Surrogate-model predictions for materials that may not exist (not first-principles results).

Q: What does ML-r²SCAN+U give for LiMg2ZrCrSi2O10 (P-1) (at 300 K)?
A: The κ_lat without phonon-isotope scattering is 4.9 W/mK.

Task: estimate the ML-r²SCAN+U+rVV10 result for Rb₄Zn₃Br₁₀ (rubidium zinc bromide) (No. 139) (300 K).
Answer: κ_lat without phonon-isotope scattering 0.49 W/mK